At the ML-r2SCAN meta-GGA level, monoclinic Sr2Mg2TiSiGeO10 (Cm, monoclinic) shows an electronic part of the relative permittivity (εel) of 3.41.
According to ML-r2SCAN meta-GGA, tetragonal K2Cd6Te7 (P4_2nm, tetragonal) has an ε∞ (r2SCAN) of 6.45.
According to ML-r2SCAN meta-GGA, monoclinic NH4Lu8(PH4)Br10 (C2/c, monoclinic) has an ε∞ (r2SCAN) of 4.50.
According to ML-PBEsol+U, V(OH)F (R3m) has an electronic part of the relative permittivity (εel) of 3.44.
According to ML-r2SCAN and HSE06, monoclinic Sr2S(OH)8 (P2_1/c, monoclinic) has an electronic part of the relative permittivity (εel) of 2.46.
According to ML-HSE06 hybrid DFT, orthorhombic Cd2NbSbO7 (Imma, orthorhombic) has an electronic part of the relative permittivity (εel) of 4.44.
According to ML-r2SCAN meta-GGA, P4S5O5 (Cm) has an electronic part of the relative permittivity (εel) of 3.14.
According to ML-HSE06 hybrid DFT, monoclinic Ba2Ra2TaFeO8 (P2_1, monoclinic) has an electronic part of the relative permittivity (εel) of 4.18.
At the ML-HSE06 hybrid DFT level, K2Ni(H2P2O7)2·2H2O (P-1) shows an electronic part of the relative permittivity (εel) of 2.28.
At the ML-r2SCAN and HSE06 level, Sr3WBr3Cl4F3 (P-3m1) shows an electronic part of the relative permittivity (εel) of 2.99.
At the ML-r2SCAN meta-GGA level, monoclinic Li4AgTeIrO10 (P2/c, monoclinic) shows an electronic part of the relative permittivity (εel) of 7.27.
At the ML-r2SCAN meta-GGA level, monoclinic SrCa3Bi4O12 (P2_1/c, monoclinic) shows an electronic part of the relative permittivity (εel) of 6.24.
According to ML-HSE06 hybrid DFT, orthorhombic ZrNI (zirconium nitride iodide) (Pmmn, orthorhombic) has an electronic part of the relative permittivity (εel) of 5.66.
At the ML-r2SCAN+U and HSE06 level, monoclinic Zn2HfWO6 (P2_1/c, monoclinic) shows an electronic part of the relative permittivity (εel) of 5.19.
At the ML-r2SCAN meta-GGA level, tetragonal Ag4GeO4 (silver orthogermanate) (P4_2/n, tetragonal) shows an electronic part of the relative permittivity (εel) of 5.69.
According to ML-HSE06 hybrid DFT, monoclinic SrMoF6 (C2/m, monoclinic) has an electronic part of the relative permittivity (εel) of 2.22.
According to ML-HSE06 hybrid DFT, rhombohedral LiInO2 (lithium indate) (R-3m, rhombohedral) has an electronic part of the relative permittivity (εel) of 3.62.
At the ML-r2SCAN and r2SCAN+rVV10 level, orthorhombic CuInUSe3 (Cmcm, orthorhombic) shows an electronic part of the relative permittivity (εel) of 9.9.
At the ML-r2SCAN meta-GGA level, Y2TiV2Ga2O13 (P4nc) shows an electronic part of the relative permittivity (εel) of 5.26.
According to ML-r2SCAN meta-GGA, triclinic KLi2BP2O8 (P-1, triclinic) has an electronic part of the relative permittivity (εel) of 2.38.
According to ML-r2SCAN and r2SCAN+rVV10, tetragonal MgAl2Si2O8 (I-4m2, tetragonal) has an electronic part of the relative permittivity (εel) of 2.53.
According to ML-r2SCAN meta-GGA, orthorhombic Ba3TaSi4Sb9O34 (Fmm2, orthorhombic) has an electronic part of the relative permittivity (εel) of 3.81.
At the ML-r2SCAN meta-GGA level, rhombohedral Li3Sc2TiS6 (R3, rhombohedral) shows an electronic part of the relative permittivity (εel) of 7.17.
At the ML-r2SCAN meta-GGA level, tetragonal Ag2CdTiTe4 (I-4c2, tetragonal) shows an ε∞ (r2SCAN) of 9.6.